# Predictions of a model fitted to DFT for real and hypothetical materials (not calculations)

| formula | symmetry | system | method | remark | result |
|---|---|---|---|---|---|
| Nb3C3Sb | I4/mmm | (001) surface | ML-DFT (PBEsol) | - | surface energy 0.26 J m⁻² |
| amorphous SiO2/HfO2 with a mixed-oxide dipole layer (50% Pm, 50% Na, 10.9×10¹⁴ cations/cm²) | - | - | ML-r2SCAN meta-GGA | a learned potential made the glass; this method failed a lab check; the HfO2 is largely crystalline | Vt shift -1.139 V |
| CaHf(TeO3)2 | C2/c | - | ML-r2SCAN meta-GGA | - | ΔHf -2.26 eV per atom |
| Ag(001)/Al-terminated Nb2AlC(0001) (211 MAX type) interface | - | - | ML-r2SCAN+rVV10 | this method failed a lab check | work of separation 2.66 J m⁻² |
| Hf3ZrCo8 | R3m | (10-14) surface | ML-RPBE | - | RPBE ΔE_ads(*N) -1.69 eV |
| YAcW2N6 | C2/c | - | ML-r2SCAN meta-GGA | - | electron effective mass 1.33 m_0 |
| yttrium-titanium metallic glass (55 at.% Y and 45 at.% Ti) | - | - | ML-r2SCAN meta-GGA | a learned potential made the glass | dens. 4.44 g cm⁻³ |
| ReTiO4 | Cmmm | - | ML-r2SCAN+U | - | incompressibility 256 GPa |
| PtSi15Co8P8 | C2 | - | ML-HSE06 hybrid DFT | - | estimated band gap 0.06 eV |
| BL Li2TeO3 | - | - | ML-r2SCAN+rVV10 | this method failed a lab check | work of separation 0.274 J m⁻² |
| La3Pt2Si3 | P4/mmm | - | ML-r2SCAN meta-GGA | - | modulus of rigidity 42.3 GPa |
| Y2MoO6 | I4_1/acd | O vacancy migration, ion charge: -2, path: the easiest | ML-r2SCAN on a learned potential's paths | - | migration energy 0.60 eV |